Neural-network predictions for possibly hypothetical materials (not simulated directly).

crystal & functional & mass density (ρ) [g/cm^3] \\
\hline
amorphous Al77Ti16Mg7 oxide & an ML model of a learned potential & 3.16 \\
a-Si0.55Sc0.32Al0.13O1.29N0.32 & an ML model of a learned potential & 2.93 \\
a-Ga0.55Sc0.21Y0.12Ta0.12O1.14N0.32 & an ML model of a learned potential & 5.03 \\
a-Si0.55Mg0.28Y0.17O0.89N0.5 & an ML model of a learned potential & 3.30 \\
a-Se71S18Ga6Si5 & an ML model of a learned potential & 3.64 \\
a-Te61Se21As18 & an ML model of a learned potential & 5.32 \\
amorphous Si27Se67S6 & an ML model of a learned potential & 3.08 \\
amorphous Sb48Se52 & an ML model of a learned potential & 5.33 \\
amorphous Fe45Mg39Y16 oxide & an ML model of a learned potential & 4.04 \\
a-MgO-Al2O3-Sc2O3-SiO2 (17 mol% Al2O3, 13.7 mol% Sc2O3 and 9.2 mol% SiO2, balance MgO) & an ML model of a learned potential & 3.12 \\
amorphous Al76Si24 oxide & an ML model of a learned potential & 2.76 \\
amorphous Si34Ge16As5Te45 & an ML model of a learned potential & 4.43 \\
a-Ta2O5-Al2O3-SiO2 (35.2 mol% Al2O3 and 9.5 mol% SiO2, balance Ta2O5) & an ML model of a learned potential & 5.50 \\
amorphous As79Mo12La9 oxide & an ML model of a learned potential & 3.91 \\
amorphous Ga9Al10S65Se16 & an ML model of a learned potential & 2.67 \\
a-Si0.63Al0.37O1.28N0.36 & an ML model of a learned potential & 2.63 \\
a-Se92Ta6Ga2 & an ML model of a learned potential & 4.26 \\
a-Se57Si22Te21 & an ML model of a learned potential & 3.77 \\
a-Se65Ge24S11 & an ML model of a learned potential & 3.67 \\
amorphous Si71Ti29 oxynitride with 38% N & an ML model of a learned potential & 3.00 \\
a-Se58Si25Te17 & an ML model of a learned potential & 3.60 \\
amorphous Sb26Si7Se43Te24 & an ML model of a learned potential & 4.98 \\
amorphous Al54Si26Mg17Ti3 oxide & an ML model of a learned potential & 2.70 \\
a-Si0.88Mg0.06Ti0.06O0.99N0.63 & an ML model of a learned potential & 2.68 \\
a-Al2O3-SiO2-Y2O3 (36.1 mol% SiO2 and 13.9 mol% Y2O3, balance Al2O3) & an ML model of a learned potential & 3.20 \\
a-Al2O3-Sc2O3-SiO2-TiO2 (26.8 mol% Sc2O3, 10.7 mol% SiO2 and 10.7 mol% TiO2, balance Al2O3) & an ML model of a learned potential & 3.20 \\
a-Te30Ge28As27Ga15 & an ML model of a learned potential & 5.11 \\
amorphous Si49Ta24Al20Ti7 oxynitride with 34% N & an ML model of a learned potential & 4.20 \\
a-Mg0.51Si0.49O1.05N0.3 & an ML model of a learned potential & 2.76 \\
a-Te52Ge48 & an ML model of a learned potential & 5.45 \\
a-Se43As28Si22Ge7 & an ML model of a learned potential & 3.68 \\
a-Te80Ge8Al7As5 & an ML model of a learned potential & 5.41 \\